Approximate values from a learned model

ML-r2SCAN gives Y12Zn2Ir3PtRh8C4 (#115) an energy of formation of -0.74 eV per atom.
ML-r2SCAN predicts that MnCu3SnPIr (#139) has a bulk modulus of 137 GPa.
ML-r²SCAN+rVV10 predicts that Cd2GeI4Br2 (#19) (temperature: 300) has a mean lattice thermal conductivity with one isotope of each element at 300 K by the Boltzmann equation in r2SCAN of 0.36 W/(m K).
ML-r2SCAN predicts that the (101) facet of La5Mg4Cu6Ni10 (#71) has a work function of 3.17 eV.
ML-r2SCAN predicts that In2Ti4N5 (#166) has a predicted band gap of 0.00 eV.
ML-r²SCAN+rVV10 gives Pm-3m NiAl(110) on P-4m2 InGaSb2(100) [zincblende (110)] (remark: this method failed a lab check) a work of separation of 1.38 J/m².
ML-r2SCAN gives the (010) facet of V2TaN3 (#71) a surface energy of 1.44 J/m².
ML-r²SCAN with HSE06 band edges predicts that the β-Ga2O3(001)–V3Pt interface (remark: this method failed a lab check) has an electron barrier of 0.05 eV.
ML-r2SCAN predicts that the (010) surface of ZnSnN2 (Pna21) has an adsorption energy of OOH by r2SCAN of 3.46 eV.
ML-HSE06 + SOC gives AlP/In0.3125Al0.6875As on In0.49Ga0.51As(110) (remark: this method failed a lab check) an electron barrier from the first layer into the second of 0.42 eV.
ML-r²SCAN+rVV10 gives SrTe(100) on Sr2NBr(10-14) (remark: this method failed a lab check) a work of separation of 0.55 J/m².
ML-HSE06 + SOC predicts that Hg0.125Zn0.875S0.1875Se0.8125/Hg0.1875Zn0.1875Mg0.625S, strained to GaAs (110) (remark: this method failed a lab check) has a hole barrier from the first layer into the second of 0.95 eV.